Estimates from a network trained on simulations for real and hypothetical materials (not simulated directly)

- SbBO<sub>6</sub>Te (space group No. 143): ML-r²SCAN+rVV10 shear modulus 42 GPa
- Co<sub>0.66</sub>Fe<sub>0.27</sub>B<sub>0.07</sub> glass: ML-r²SCAN (remark: a learned potential made the glass) formation energy 0.1 eV/atom
- Al<sub>4</sub>Y<sub>15</sub>N<sub>12</sub> (space group No. 176): ML-r²SCAN estimated band gap 0.0 eV
- Ta<sub>7</sub>NaS<sub>2</sub>C<sub>6</sub> (space group No. 164): ML-r²SCAN formation energy -0.8 eV per atom
- In<sub>0.25</sub>Ga<sub>0.75</sub>Sb–In<sub>0.125</sub>Al<sub>0.5625</sub>Ga<sub>0.3125</sub>Sb heterointerface, pseudomorphic on In<sub>0.125</sub>Al<sub>0.875</sub>Sb(001): ML-HSE06 with spin–orbit coupling (remark: this method failed a lab check) hole barrier from the first layer into the second 0.3 eV
- ZnBeZr2N4 (space group I-4), Zn on Be's site, in the growth that favours it most: ML-r²SCAN with HSE06 band edges (remark: further charges may be stable) formation energy with Fermi level in mid gap -0.1 eV
- monolayer SnS on ZrSiS: ML-r²SCAN+rVV10 unrelaxed work of separation 0.4 J/m²
- In<sub>0.5625</sub>Ga<sub>0.4375</sub>P–In<sub>0.5625</sub>Al<sub>0.4375</sub>As heterointerface, pseudomorphic on Ge(110): ML-HSE06 with spin–orbit coupling (remark: this method failed a lab check) hole barrier from the first layer into the second -0.4 eV
- SrSbCN<sub>3</sub> (space group No. 166), V<sub>Sr</sub>, in the growth that favours it most: ML-r²SCAN with HSE06 band edges (remark: further charges may be stable) formation energy with Fermi level in mid gap 2.8 eV
- aluminum silicon zirconium oxynitride glass (Si/(Al+Si+Zr) = 0.38, Zr/(Al+Si+Zr) = 0.1, N/(N+O) = 0.49): ML-r²SCAN with HSE06's shift (remark: a learned potential made the glass; this method failed a lab check) estimated Tauc gap 4.0 eV
- Al(001) on MoB(110) (α-MoB structure): ML-r²SCAN+rVV10 (remark: this method failed a lab check) work of separation 3.1 J/m²
- LiNbO<sub>4</sub>H<sub>2</sub> (space group No. 15): ML-r²SCAN+rVV10 bulk modulus 62 GPa
- Rb2VAs2 (space group Ibam), As migration by the vacancy mechanism, charge: -3, path: the easiest: ML-r²SCAN+rVV10 on a learned potential's paths migration barrier 0.9 eV
- Ag(001) on PbF2(111) (fluorite structure): ML-r²SCAN+rVV10 with HSE06 band edges electron barrier 2.1 eV
- Ga<sub>2</sub>Cd<sub>3</sub>Se<sub>6</sub>(101) surface (space group No. 5): ML-r²SCAN surface energy 0.4 J/m²
- In0.625Ga0.375As/ZnSe on InP(110): ML-HSE06 with spin–orbit coupling (remark: this method failed a lab check) hole barrier from the first layer into the second 0.9 eV